{"compound": "Al6Pd8Sn", "space_group": "R-3", "method": "ML-r2SCAN meta-GGA", "λ × ρ0 [×10⁻¹⁶ Ω m²]": 15}
{"compound": "La3Sc2Pt4", "space_group": "C2/m", "method": "ML-r2SCAN meta-GGA", "λ × ρ0 [×10⁻¹⁶ Ω m²]": 21}
{"compound": "NNiIn", "space_group": "P-62m", "method": "ML-r2SCAN meta-GGA", "λ × ρ0 [×10⁻¹⁶ Ω m²]": 21}
{"compound": "Zr15Ta3CoN10", "space_group": "Pm", "method": "ML-r2SCAN meta-GGA", "λ × ρ0 [×10⁻¹⁶ Ω m²]": 30}
{"compound": "CaGeGa", "space_group": "P-6m2", "method": "ML-r2SCAN meta-GGA", "λ × ρ0 [×10⁻¹⁶ Ω m²]": 19}
{"compound": "YRh2Ga5", "space_group": "Immm", "method": "ML-r2SCAN meta-GGA", "λ × ρ0 [×10⁻¹⁶ Ω m²]": 14}
{"compound": "Ta3MnAlRu3", "space_group": "Fmmm", "method": "ML-r2SCAN meta-GGA", "λ × ρ0 [×10⁻¹⁶ Ω m²]": 25}
{"compound": "Zn8In3Cu6Ni2", "space_group": "P4/mbm", "method": "ML-r2SCAN meta-GGA", "λ × ρ0 [×10⁻¹⁶ Ω m²]": 13}
{"compound": "HfCrIr10Pd", "space_group": "P4/mmm", "method": "ML-r2SCAN meta-GGA", "λ × ρ0 [×10⁻¹⁶ Ω m²]": 8}
{"compound": "Nb2Co3Si2Ir6Rh", "space_group": "C2/m", "method": "ML-r2SCAN meta-GGA", "λ × ρ0 [×10⁻¹⁶ Ω m²]": 20}
{"compound": "CaScY2As4", "space_group": "P2/m", "method": "ML-r2SCAN+rVV10", "λ × ρ0 [×10⁻¹⁶ Ω m²]": 29}
{"compound": "La8Bi3As4Se", "space_group": "P42/m", "method": "ML-r2SCAN+rVV10", "λ × ρ0 [×10⁻¹⁶ Ω m²]": 45}